Estimates, from a fitted model

# ML-estimated C44 [GPa]; ML-estimated heat of formation [eV/atom]; ML-estimated melting temperature [K]
SiNiO3 | 82 -2.38 1771
Mg2N [Pn-3m] | 20.7 -0.69 1523
Ba0.75Yb0.25 | 10.6 -0.03 967
CuAl0.71Cr0.29O2 | 39.6 -2.18 1875
Tm2Mn2O5 | 65 -3.10 2088
Ar3W | 10.4 -0.08 437
Zr54Mn23Al23 | 54 -0.34 1500
Al0.8Co6.1936Cu0.1264W0.88 | 153 -0.10 1534
Sr(LiO)2 | 58 -2.45 1795
Ga4Fe5P2O16 | 47.5 -2.09 1506
Nd0.95Ba0.05 | 15.7 -0.03 1179
MnHgO3 | 37.5 -1.26 1237
CaEuCoCuO5 | 63 -2.25 1597
B1.1Rh0.97Ir0.03 [P63/mmc] | 137 -0.41 1872
Pr2Ru2S7 | 47.9 -1.36 1563
CaIF | 13.2 -3.03 1148